# Approximate values from a learned model (not first-principles results)

Q: What does ML-r2SCAN give for the (010) facet of cesium gold zirconium selenide (CsAuZrSe3) (Cmcm)?
A: The IP is 1.82 eV.

Task: estimate the ML-r2SCAN+rVV10 result for the (110) surface of Tl2HfSnTe4 (I-42m).
Answer: IP 4.54 eV